All values below are estimates from a machine-learned model of what the named method would give, not calculations or measurements. Some random noise has been added.

We report the surrogate HSE06 neutral-pair binding energy (positive when the pair is more stable than its separate neutral parts) for an extra Ni atom between lattice sites immediately neighbouring the C_i defect in Si (Fd-3m) as 0.98 eV.
Note that the surrogate HSE06 complex binding energy (sum of the two neutral formation energies minus that of the neutral pair) for silicon with substitutional Pt sitting right next to Mn occupying one Si site is about 1.0 eV.
With surrogate r2SCAN, the relaxed work of separation (impurity left on the energetically preferred surface) for HfO2(001) (tetragonal zirconia structure) coated with In(101), with 5.0 atoms of F per square nanometre at the boundary (remark: not checked against measurements) is 1.2 J/m².
The pair binding energy (neutral charge states, negative if unbound) obtained with surrogate HSE06 for a defect pair in SiGe (F-43m) with a vacancy on the Ge sublattice next to the Mg-on-Ge substitution is 2.6 eV.
The relaxed separation work that surrogate r2SCAN assigns to Pd(001)/tungsten carbide-type MoC(10-10) with 0.40 ML of O between film and substrate (remark: not checked against measurements) is about 1.7 J/m2.
Note on Co(0001) on X1 oxyorthosilicate-type La2SiO5(100) with H at an areal density of 8.6 nm^-2 between them (remark: not checked against measurements): work of separation (relaxed separated slabs minus the joined interface, per unit area, with the impurity on its preferred side) with surrogate r2SCAN is about 0.5 J/m2.
Density functional theory with surrogate HSE06 puts the association energy (energy released on pairing, with all species neutral) for one Ge atom in place of a host Zn atom paired with F at a site normally held by Se at nearest-neighbour distance in zinc-blende ZnSe at 2.41 eV.
In the case of a film of TiN(001) on B-ended CuAl2-type Ta2B(001) with 2.2 S atoms per square nanometre at the interface (remark: not checked against measurements), the work of separation (relaxed, with the impurity staying on whichever surface gives the lower energy) from surrogate r2SCAN is about 0.53 J/m².
Evaluating the relaxed separation work (lower of the values for leaving the impurity on the film or on the substrate) for the Ru(0001)/tetragonal zirconia-type HfO2(001) junction incorporating 7.9e14 N atoms per square centimetre (remark: not checked against measurements) with surrogate r2SCAN gives about 0.9 J/m².
With exchange and correlation described by surrogate r2SCAN, the dopant segregation energy (positive if the dopant prefers the semiconductor interior to every interface site) for the Ga-on-Si substitution at the interface of Zr on Si(111) (remark: an idealized interface) is -0.8 eV.
For a system consisting of GaAs (F-43m) containing substitutional C on the As site and an interstitial Pd atom as nearest neighbours, the surrogate HSE06 neutral-state binding energy is about 0.98 eV.
The value we adopt for the surrogate r2SCAN+rVV10 interfacial work of separation (both surfaces relaxed, impurity retained by the one that binds it more strongly) of Ni(001) on baddeleyite-type ZrO2(-111) with 4.5 atoms/nm² of F between them (remark: this method failed a lab check: a work of adhesion's change between two substrates) is 1.56 J/m².
Checked the surrogate r2SCAN interface segregation energy for the Cu/Si(001) heterointerface hosting the N_Si substitutional defect (remark: an idealized interface) and got -1.90 eV.
